Compound, Symmetry, Method, DFT-HSE06 adsorption energy of atomic oxygen [eV]
PdAs2(100) surface, "C2/c, no. 15", an ML model of the study of adsorption in HSE06 (starting from r2SCAN's structures), 1.58